Please note that all values here are machine-learned estimates of the indicated method's results, not actual calculations or measurements. Some random noise has been added.

Evaluating the interface segregation energy for substitutional tin in the interfacial region of Hf₃Ge₂/Ge (110) (remark: an idealized interface) with ML-r2SCAN gives about -0.3 eV.
Within the ML-r2SCAN approximation, the segregation energy (minimum dopant energy over interface sites minus its energy within the semiconductor) for a single bismuth atom replacing Ge located at the Ge (111)/Be boundary (remark: an idealized interface) takes the value -0.5 eV.
We consider a single fluorine interstitial at an interface site in the Tl (hcp)/Si (001) stack (remark: an idealized interface), for which the ML-r2SCAN interfacial segregation energy is -2.4 eV.
Using ML-r2SCAN, we find that the dopant segregation energy (best interface site relative to the semiconductor interior, negative if the interface is preferred) for an extra chromium atom between lattice sites at the interface between VN and Si (110) (remark: an idealized interface) is about -0.9 eV.
If you need the best-site segregation energy (interface minus semiconductor interior) for arsenic substituting for Si sitting between the Cr₃Si film and the Si (110) surface (remark: an idealized interface), ML-r2SCAN gives -0.2 eV.
Result for the Hf (hcp)/Si (110) interface with selenium on a host lattice site (remark: an idealized interface), ML-r2SCAN level, segregation energy (minimum dopant energy over interface sites minus its energy within the semiconductor): -2.84 eV.
ML-r2SCAN | the titanium interstitial at the interface between RhSi and Ge (110) (remark: an idealized interface) | dopant segregation energy (best interface site relative to the semiconductor interior, negative if the interface is preferred) | -2.65 eV
